These calculated values have been blurred a little, so none is exact

| crystal | space group | system | theory | remark | result |
|---|---|---|---|---|---|
| monoclinic HfO2 | P21/c | Si on Hf's site next to Y on Hf's site | approximate HSE06 | the host may rearrange around Si_Hf–Y_Hf(+1) | transition level above valence band (+2/+1) 0.6 eV |
| wurtzite GaN | P63mc | single S atom replacing N immediately neighbouring N at an interstitial site | approximate HSE06 | S_N–N_i(+4) has rearranged away from the named sites; S_N–N_i(+4) may not be converged; the host may rearrange around S_N–N_i(+2) | transition level above valence band (+4/+2) 0.16 eV |
| quartz-type GeO2 | - | P occupying one Ge site and the Y-on-Ge substitution side by side | approximate HSE06 | the host may rearrange around P_Ge–Y_Ge(-2); at or just beyond a band edge in HSE06 | ε(0/-2) above the valence band maximum 5.45 eV |
| β-Si3N4 | P63/m | first-neighbour pair formed by a vacancy on the N sublattice and C occupying one N site | approximate HSE06 | C_N–v_N(-4) may not be converged; at or just beyond a band edge in HSE06 | ε(-3/-4) − E_V 5.95 eV |
| C-type Y2O3 | - | Zn on Y's site | approximate HSE06 | some electrons of Zn_Y(-3) may be the host's own | transition level above valence band (-1/-3) 5.56 eV |
| CuAu-type InGaAs2 | - | zinc at a gallium site beside beryllium on the gallium site, an ordered alloy | approximate HSE06 | at or just beyond a band edge in HSE06 | 0/-2 ionization level above the VBM -0.3 eV |
| bulk 2H-WSe2 | - | V_Se-V_W pair | approximate HSE06 | a lower state of v_Se–v_W(-1) may be missing; the host may rearrange around v_Se–v_W(-2) | -1/-2 ionization level above the VBM 0.8 eV |
| m-ZrO2 | - | Ge_Zr substitutional defect paired with the Sc_Zr substitutional defect at nearest-neighbour distance | approximate HSE06 | the host may rearrange around Ge_Zr–Sc_Zr(+1) | transition level above valence band (+1/0) -0.2 eV |
| bulk hexagonal BN | - | substitutional Be on the B site as a nearest neighbour of the B monovacancy | approximate HSE06 | Be_B–v_B(-3) may not be converged; Be_B–v_B can rearrange into a lower defect | ε(-2/-3) above the valence band maximum 5.07 eV |
| 4H-SiC | - | C interstitial paired with an O_i interstitial | approximate HSE06 | - | position of the +2/+1 level above the VBM 0.48 eV |
| diamond | - | Be_C-Ge_C complex | approximate HSE06 | - | E(-1/-2) − E_VBM 4.37 eV |
| theta-Al2O3 | - | nearest-neighbour pair of Hf substituting for Al and the Al monovacancy | approximate HSE06 | - | transition level for +1/0 relative to the VBM 0.82 eV |